La9TiAl5Mo2 (space group #87) was studied in ML-r2SCAN, where its shear modulus G equals 23.4 GPa.
Within ML-r²SCAN+D3, amorphous Te-Se-As-Si (24 at.% Se, 20 at.% As and 11 at.% Si, balance Te) (remark: a learned potential made the glass) is found to have a formation energy of -0.02 eV per atom.
Within ML-r²SCAN+rVV10, CeTi3C4 (space group P4/mmm) is found to have a shear modulus G of 125 GPa.
Within an ML model of a dielectric-dependent hybrid + spin-orbit coupling, the β-(Al0.625Ga0.375)2O3–β-Al1.25In0.5Ga0.25O3 heterointerface (substrate: β-Ga2O3(001)) (remark: this method failed a lab check) is found to have a valence band offset ΔE_v (positive if lower in β-Al1.25In0.5Ga0.25O3) of -0.12 eV.
Pt5GaV (space group P4/mmm) was studied in ML-r2SCAN, where its predicted band gap equals 0.00 eV.
Within ML-r²SCAN+rVV10, the CaYO2Cl (107) surface (space group #107) is found to have a surface energy per unit area of 0.86 J m-2.
Zr2Ni2Cu5 (space group #12) was studied in ML-r²SCAN, quasi-harmonic to first order, where its mean linear thermal expansion coefficient at room temperature from r2SCAN equals 11.6 ppm/°C.
Within ML-r2SCAN, Pd3PtCu4 (space group #123) is found to have a shear modulus G of 51 GPa.